* trigonal Sr2CuZnS2Se2 (space group P3m1, #156): ML-DFT (r2SCAN) bulk modulus 51 GPa
* IrO2(110) on top of Ga2AsP(100) [zincblende (110)]: ML-r2SCAN+rVV10 with HSE06 band edges (remark: this method failed a lab check) electron barrier 1.2 eV
* Be6SiC4 (space group R3m): an ML model of an optimally tuned hybrid with spin-orbit coupling estimated band gap 1.7 eV
* Al(Nb) alloy at 400 K: ML-DFT (r2SCAN) free energy of segregation to grain boundaries -0.4 eV
* monoclinic Sr2Sb2O5 (space group C2/m, #12): ML-DFT (r2SCAN) (remark: without LO-TO splitting) highest zone-center phonon frequency 696 cm⁻¹
* tetragonal strontium magnesium molybdate (Sr2MgMoO6) (space group I4/m, #87), Na_i, in the growth limit that most favours this defect: ML-r2SCAN with HSE06 band edges (remark: further charges may be stable) formation energy with Fermi level in mid gap 1.0 eV
* triclinic Ta5Ti3Sb3Mo2O29 (space group P-1, #2): ML-DFT (r2SCAN) shear modulus 68 GPa
* amorphous SiO2–HfO2 dielectric stack incorporating a layer of Na–U–O with cation fractions of 75% Na and 25% U: ML-DFT (r2SCAN) (remark: a learned potential made the glass; this method failed a lab check; the HfO2 is largely crystalline) threshold shift -1.17 V